Estimates, from a fitted model

Table. ML-estimated band gap [eV].
CdAg2GeSe4, 1.4
BaAs2F12, 7.7
silver thallium indium sulfide Ag0.4Tl0.6In5S8, 2.0
sodium iron selenide NaFeSe2, 0.8
cubic nickel iron oxide Ni0.83Fe0.17O (Fm-3m), 3.6
Fe3ClO4, 2.1
strontium molybdenum vanadium oxide SrMoV2O8, 1.9
silver aluminum gallium telluride AgAl0.95Ga0.05Te2, 2.2
monoclinic Ag2BS3 (Cc), 2.4
rubidium gadolinium zinc sulfide RbGdZnS3, 3.6
KTb1.8CuMo0.2Se4, 1.4
GeBi0.4Sb0.6Te3, 0.32
Y0.9Dy0.1O1.4H0.2, 5.1
Nd3Sn2S8Cl, 1.8
In3AsS2.55Se0.45, 1.6
Ba6Sr9Si3SeS20, 3.3
zinc magnesium tungsten oxide Zn0.34Mg0.66WO4, 4.1
Sr2CdSeO6 (P21/c), 3.7
chromium yttrium sulfide CrY2S6, 1.3
lithium zinc cobalt oxide Li0.94Zn0.05Co0.95O2, 1.8
Ba2Cu0.9Mg0.1IO2, 3.1
Sr2YTa0.25P0.75O6, 5.2
NbZnAgS4, 1.5
LiNbAg4Se2O9, 2.8